Surrogate-model predictions

crystal; method; remark; work of interfacial separation [J m-2]
cubic hafnium nitride (100)/post-perovskite CaPtO3(011); estimated r2SCAN+rVV10; this method failed a lab check: work of separation; 4.17
P63/mmc Os(0001) on Pm-3m NiAl(110); estimated r2SCAN+rVV10; -; 4.65
P42/mnm RuO2(110) on P-62m NaO(10-10); estimated r2SCAN+rVV10; this method failed a lab check: work of separation; 1.42
I4/mmm TiH2(112) on I-42d CdSnAs2(101); estimated r2SCAN+rVV10; this method failed a lab check: work of separation; 1.05